monolayer MoS2 on ZrTe2; ML-r2SCAN+rVV10 with HSE06 band edges (remark: this method failed a lab check); n-SBH: 0.82 eV
orthorhombic SiSe2(010) deposited on tetragonal InGaAs2(001) [zincblende (100)]; ML-r2SCAN+rVV10 with HSE06 band edges; valence band offset Ev(SiSe2) − Ev(InGaAs2): -2.16 eV
amorphous ZrTeSe (atomic ratio Zr:Te:Se = 13:36:51); ML-r2SCAN+rVV10 (remark: a learned potential made the glass); energy of formation: -0.30 eV per atom
InAsSb (Sb fraction 0.25)/AlSb on a (001) InP substrate; ML-HSE06+SOC (remark: this method failed a lab check); conduction band offset Ec(AlSb) − Ec(InAs0.75Sb0.25): 0.96 eV
silver iron palladium oxide AgFePd3O8 (space group Cm); ML-DFT (r2SCAN); CBM effective mass: 1.80 m_e
Ag2SnTeSe2 (space group Imm2); ML-DFT (r2SCAN); modulus of rigidity (G): 11.6 GPa
intermetallic FeBi2 (space group P-1); ML-DFT (r2SCAN); electrical resistivity at 300 K: 80 μΩ·cm
Na2Ce3Ag4S9 (space group P-1), (100) surface; ML-DFT (r2SCAN); E_vac − E_VBM: 5.24 eV